Properties predicted by machine learning (not calculations).

Formula	Space group	Method	Elastic shear modulus [GPa]
Au4 Fe1 Hf1 Lu1	#115	ML-r2SCAN meta-GGA	41.3
Mo1 Ta2 Zn2	#99	ML-r2SCAN meta-GGA	81
Al3 Te2	#43	ML-r²SCAN+rVV10	17.1
Al7 Cu1 Ge1 Pd7	#160	ML-r2SCAN meta-GGA	46.0
Hf3FeO7	Cmcm	ML-GGA-PBEsol	89
Ge3 Ni11 Si3	#31	ML-r2SCAN meta-GGA	66
Ba2Sr3CaCd2Si4O16	P3m1	ML-r2SCAN meta-GGA	50
Hf3 Mg3 Nd4 Zr8	#11	ML-r2SCAN meta-GGA	31.0
Co2 In3 Na1	#63	ML-r2SCAN meta-GGA	27.6
Au1 F7 Sn1 Sr1	#10	ML-r2SCAN meta-GGA	15.7
Al31 In1 N32	#139	ML-r2SCAN meta-GGA	203
Cu3 Ga1 Pd4 Pt12 Tc3	#139	ML-r2SCAN meta-GGA	87